Surrogate-model predictions

We ran ML-estimated r2SCAN on interstitial As atoms, q = +3 in YOF (space group R-3m) (rhombohedral) and found that its rate-limiting migration barrier is 1.73 eV.
We ran ML-predicted HSE06 on the Ga_Ce-C_i complex in ceria (CeO2) and found that its binding energy of the -3 complex is 1.05 eV.
We ran ML-HSE06 on a complex of Fe substituting for Si and Te replacing an O atom in alpha-quartz SiO2 (remark: shallow levels aren't counted) and found that its transition level for 0/-1 relative to the VBM is 3.89 eV.
We ran surrogate r2SCAN on interstitially diffusing Nb in the 0 charge state in quartz-type GeO2 and found that its activation energy for migration is 0.97 eV.
We ran estimated r2SCAN on interstitial Fe diffusion in LiTaO3 (space group R3c) (rhombohedral, charge +3) and found that its hopping barrier for long-range diffusion is 2.01 eV.
When the first-neighbour pair formed by an extra Li atom between lattice sites and a single Zn atom replacing Ca in cubic CaF2 is calculated with ML-estimated HSE06, the complex binding energy, Zn_Ca(0) + Li_i(+1) → Zn_Ca–Li_i(+1) is 0.52 eV.
We ran ML-estimated HSE06 on Cd on Ga's site next to W on Ga's site in wurtzite GaN and found that its binding energy for E_F pinned at the conduction band's bottom is 0.36 eV.
We ran ML-predicted r2SCAN on Ir-site Pt with an adjacent Ir vacancy in Ir (fcc) and found that its rate-limiting migration barrier is 2.55 eV.
When S interstitial, q = +2 in Si3N4 (space group P63/m) (β-phase) is calculated with ML-predicted r2SCAN, the migration barrier is 0.68 eV.
We ran estimated HSE06 on Nb on Hf's site next to interstitial Hf in monoclinic HfO2 (remark: shallow levels aren't counted) and found that its thermodynamic charge transition level (+3/+2) from the valence band is 3.69 eV.
When the nearest-neighbour configuration of the Zr-on-C substitution and S occupying one C site in 3C-SiC is calculated with ML-HSE06 (remark: shallow levels aren't counted), the transition level above valence band (+3/+2) is 0.55 eV.
We ran surrogate r2SCAN on the interstitial Cd atom in charge state +2 in AlAs (space group F-43m) (zinc-blende) and found that its migration barrier is 0.72 eV.
When a complex of a single W atom replacing Be and a single Be vacancy at nearest-neighbour separation in wurtzite BeO is calculated with ML-estimated HSE06, the binding energy of the complex formed via W_Be(0) + v_Be(-2) → W_Be–v_Be(-2) is 0.57 eV.
When the 1NN complex of In at a site normally held by Si with the P_Si substitutional defect in Si2N2O (space group Cmc21) is calculated with estimated HSE06 (remark: shallow levels aren't counted), the transition level above valence band (+1/0) is 0.31 eV.
When Be at a site normally held by Ga paired with Al on the Zn sublattice at nearest-neighbour distance in InGaZnO4 (space group P2/m) (an ordered alloy) is calculated with ML-predicted HSE06, the charge-conserving binding energy for Al_Zn(+1) + Be_Ga(-1) → Al_Zn–Be_Ga(0) is 0.43 eV.
When a complex of Li at a B site and an extra, interstitial H atom in h-BN is calculated with ML-predicted HSE06, the binding energy of the pair in charge state 0 is 3.68 eV.
When the Sn_Al-Co_i pair in α-Al2O3 is calculated with ML-predicted HSE06 (remark: shallow levels aren't counted), the energy of the 0/-1 transition above the valence band top is 6.89 eV.
When strontium in place of one gallium atom next to a gallium atom at an interstitial site in zinc-blende GaSb (space group F-43m) is calculated with ML-predicted HSE06 (remark: shallow levels aren't counted), the +2/0 thermodynamic level (from VBM) is 0.37 eV.
We ran ML-predicted HSE06 on Si on La's site next to W on Al's site in rhombohedral LaAlO3 and found that its binding energy of the +4 complex is 0.45 eV.
When Ta hopping via vacancies in La2O3 (space group P-3m1) (hexagonal, on La's site, paired with a vacancy of La, charge -1) is calculated with ML-estimated r2SCAN, the migration barrier is 2.1 eV.
We ran estimated HSE06 on the nearest-neighbour configuration of Be on the Ga sublattice and Ta substituting for Ga in zinc-blende GaAs (space group F-43m) and found that its stabilization energy of the pair in Be_Ga(-1) + Ta_Ga(0) → Be_Ga–Ta_Ga(-1) is 0.07 eV.
When Mo migration by the interstitial mechanism in Y3Al5O12 (space group Ia-3d) (garnet, charge +1) is calculated with ML-estimated r2SCAN, the migration barrier is 1.04 eV.
When the Mo interstitial, q = +4 in ZnO (wurtzite) is calculated with ML-r2SCAN, the migration barrier is 1.27 eV.
When a complex of a nitrogen atom occupying a germanium site and interstitial fluorine in germanium is calculated with ML-estimated HSE06 (remark: shallow levels aren't counted), the ε(0/-2) referenced to the valence band edge is 0.75 eV.